Output of a DFT surrogate for possibly hypothetical materials (not calculations).

Sn3Al gate electrode on amorphous ZrO2 by ML-r2SCAN meta-GGA (remark: a learned potential made the glass) → unrelaxed W_sep 1.18 J m-2
C4H10Cs2O12As4Zn2 (space group P-1) by ML-r²SCAN+rVV10 → B0 23.3 GPa
NaSCN (space group Pnma), point defect Mg(Na), Δμ at the growth limit of lowest defect ΔHf by ML-r²SCAN with HSE06 band edges (remark: further charges may be stable) → defect formation energy at mid-gap 1.56 eV
1L-BiOCl on a Tl(0001) electrode by ML-r²SCAN+rVV10 with HSE06 band edges (remark: this method failed a lab check) → n-type Schottky barrier -0.42 eV
MgTi4CdH2O11 (space group P-1) by ML-HSE06 hybrid DFT → predicted band gap Eg 4.56 eV
amorphous In46Ga31Zn23 oxide by ML-r²SCAN+rVV10 (remark: a learned potential made the glass) → formation energy -1.80 eV per atom
TiSbSeS glass (atomic ratio Ti:Sb:Se:S = 8:31:55:6) by ML-r2SCAN meta-GGA (remark: a learned potential made the glass) → DC dielectric constant 27.0
C17H13GeO (space group P-1) by ML-r²SCAN+rVV10 → electron effective mass m* 5.1 mₑ
Nb4InGaC2 (space group P-6m2), (20-21) surface by ML-r2SCAN meta-GGA → E_surf 2.09 J m-2
La2S (0001) (space group R-3m) by ML-RPBE → Ead of N using RPBE -2.22 eV
Ca4InPdRhAu (space group I-4m2) by ML-r2SCAN meta-GGA → predicted band gap Eg 0.00 eV
InH34C27N5O11 (11-1) (space group P2_1/c) by ML-r2SCAN meta-GGA → ionisation energy 5.86 eV
Ba2HfO4 (space group Pbam) by ML-r2SCAN meta-GGA → direction-averaged coefficient of linear thermal expansion (CLTE) at 300 K 11.3 ppm/K
CrS2Mg (space group P4/mmm) by ML-r2SCAN meta-GGA → Drude plasma energy ħΩ_p 3.15 eV
Pb–Sn–O glass (34.5 at.% Pb, 10.3 at.% Sn and 55.2 at.% O) by ML-r2SCAN meta-GGA (remark: a learned potential made the glass) → DC dielectric constant 18.4
La4Gd2Fe8O21 (0001) (space group P-3m1), from the bulk band edges by ML-r²SCAN+U → ionisation energy 5.07 eV
Ta in Ni at 400 K by ML-r2SCAN meta-GGA → free energy of grain boundary segregation -0.52 eV
SrMg2As2(0001) covered by La2BiO2(101) by ML-r²SCAN+rVV10 with HSE06 band edges (remark: this method failed a lab check) → n-type Schottky barrier 0.90 eV
CaCrO4 (110) (space group I4_1/amd) by ML-r2SCAN meta-GGA → E_surf 0.53 J m-2
AgBi3O6 (space group Cmc21) by ML-HSE06 hybrid DFT → predicted band gap Eg 0.55 eV
Na2MnGeF6 (space group R3), (11-20) surface by ML-r²SCAN+U → ionisation energy 6.00 eV
Na7I8 (space group C2) by ML-r²SCAN+D4 (remark: without LO-TO splitting) → maximum zone-center phonon frequency (no LO-TO splitting) 174 cm^-1
GaVO4 (space group P-421m) by ML-r²SCAN+U → formation enthalpy -2.22 eV per atom
Sr in the Ru matrix (T = 700 K) by ML-r2SCAN meta-GGA → free energy of grain boundary segregation -1.66 eV
Hf in Ta at 650 K by ML-r2SCAN meta-GGA → free energy of grain boundary segregation -0.45 eV
BaZn3(CO3)4 (space group R-3m) by ML-r²SCAN0 → predicted band gap Eg 6.90 eV
LiSn2Te3 (space group R-3m) by ML-r²SCAN+rVV10 → Drude plasma energy ħΩ_p 3.02 eV
Ho2O2Se(0001)/Cs2O(0001) by ML-r²SCAN+rVV10 (remark: this method failed a lab check) → interface separation energy 0.23 J m-2
Ti(10-10)/CsCuO(110) by ML-r²SCAN+rVV10 (remark: this method failed a lab check) → interface separation energy 1.07 J m-2
ScNiGa2/Si(110) contact, with Mg segregated at the interface by ML-r2SCAN meta-GGA → interfacial energy 0.64 J m-2
ZrYTiGa glass (atomic ratio Zr:Y:Ti:Ga = 34:24:23:19) by ML-r2SCAN meta-GGA (remark: a learned potential made the glass) → formation energy -0.06 eV per atom
NaBa3IrO6 (space group R-3c) by ML-r²SCAN, with HSE06's ε∞ → static k value 14.8